Estimates, from a fitted model

Columns: ML-estimated microhardness [GPa]; ML-estimated average volume per atom [Å³/atom]; ML-estimated Debye temperature θ_D [kelvins]; ML-estimated point of fusion [kelvins]; ML-estimated formation enthalpy [eV/atom]
Ti3Ni7 5.4 12.22 436 1514 -0.38
Ta0.96Re0.04 2.31 17.95 266 3022 -0.04
SiNbTe 4.41 20.5 273 1638 -0.55
AlGa4C3 7.9 12.59 524 1426 0.05
Co4Al6Hf2Nd 8.7 15.69 439 1683 -0.52
Ba4Ga8Ge15 3.79 23.3 255 856 -0.32
Hg0.92Ca0.08SO4 2.00 12.87 252 841 -1.3
In6Sr3C4S18 1.99 22.5 218 1044 -0.79
Hg2Cu10P4S13 3.04 18.47 268 1045 -0.33
Au2Gd0.85Ce0.15 (space group I4/mmm) 2.24 21.0 173 1671 -0.77
NiB2Pd3 8.7 11.29 338 1341 -0.29
CaAl5Bi3PtO15 10.1 11.22 463 1565 -2.5
NbCrMnVLaC5 16.5 11.53 551 2153 -0.38
SiNbW 14.4 15.21 424 2633 -0.48
Mo2Ni2AlNb 9.1 14.15 399 1680 -0.26
Al12Er3Rb2 3.90 22.5 323 1333 -0.30